## monoclinic RhGeAs6 (space group C2/m)
ML-r2SCAN+rVV10 results
ωp: 2.33 eV

## Al0.125Ga0.875As0.5625Sb0.4375/InAs0.5625P0.4375 on InP(001)
ML-HSE06+SOC results
remark: this method failed a lab check
valence band offset Ev(Al0.125Ga0.875As0.5625Sb0.4375) − Ev(InAs0.5625P0.4375): 0.39 eV

## ZnO(000-1)–Zr2Si interface
ML-r2SCAN with HSE06 band edges results
remark: this method failed a lab check
n-type Schottky barrier: 0.13 eV

## NbGeP6Ir6O25 (space group P-1), (120) surface
ML-r2SCAN meta-GGA results
IP: 5.58 eV

## Ga2AsSb(001)–Ta3Sn interface
ML-r2SCAN meta-GGA results
specific interface energy γi: 0.72 J m-2

## NbV2O6 (space group Amm2)
ML-r2SCAN+U results
remark: without LO-TO splitting
top zone-centre optical mode: 792 cm⁻¹

## hexagonal ScMg3P3 (space group P63/mmc)
ML-r2SCAN meta-GGA results
hole mass: 0.52 m₀

## monoclinic SrTe2O4F2·H2O (space group C2/c)
ML-r2SCAN meta-GGA results
r2SCAN electronic dielectric constant: 3.15

## monoclinic La4CoAu (space group C2/c)
ML-r2SCAN meta-GGA results
ρ(300 K): 194 μΩ cm

## Co in Pt at 900 K
ML-r2SCAN meta-GGA results
free energy of solute segregation to grain boundaries: 0.05 eV

## monoclinic Ir2Bi5 (space group C2/c), neutral point defect V_{Ir}, Ir-rich
ML-r2SCAN+rVV10 results
ΔEf: 0.60 eV

## LiHgPuO5 (space group P21/m)
ML-r2SCAN meta-GGA results
remark: without LO-TO splitting
top zone-centre optical mode: 813 cm⁻¹